| formula | symmetry | functional | formation energy [eV per atom] |
|---|---|---|---|
| Zr6MnW3C8 | P2_1/m | ML-r2SCAN meta-GGA | -0.67 |
| Sc2Mn2Pd2Pt2Rh3 | Fmmm | ML-r2SCAN meta-GGA | -0.71 |
| La2NiSi3 | Fmmm | ML-r2SCAN meta-GGA | -0.84 |
| Bi2GeSe4 | R3m | ML-r²SCAN+rVV10 | -0.34 |
| Zr9SnPb2O24 | Cm | ML-r2SCAN meta-GGA | -3.09 |
| Hf4TaN5 | I4/m | ML-r2SCAN meta-GGA | -1.73 |
| CdBr2 | P4_2/nmc | ML-r²SCAN+U | -1.02 |
| Tl3Ni3Sn4Rh3Au3 | P2/m | ML-r2SCAN meta-GGA | -0.19 |